Crystal & Space group & Method & Unscreened Drude plasma frequency ħω_p [eV] \\
\hline
RbPd3Os2O9 & P63/mmc & ML-r²SCAN & 1.39 \\
tetragonal HfTaZr$_{2}$ & P4/mmm & ML-r²SCAN & 5.34 \\
orthorhombic Cu$_{2}$Ga$_{5}$Y & Immm & ML-r²SCAN & 5.28 \\
orthorhombic Al$_{3}$BaMgNa$_{2}$Sr$_{4}$ & Pbam & ML-r²SCAN & 1.79 \\
hexagonal Au$_{12}$Ca$_{5}$Mg$_{5}$P$_{2}$ & P6$_{3}$mc & ML-r²SCAN & 2.93 \\
trigonal Ag₁₇InDy & P3̄ & ML-r²SCAN & 5.10 \\
SrZn6Ni5Au4 & Pmc21 & ML-r²SCAN & 3.75 \\
rhombohedral Bi$_{2}$Pd$_{11}$Pt$_{6}$Sn$_{2}$ & R3 & ML-r²SCAN & 2.78 \\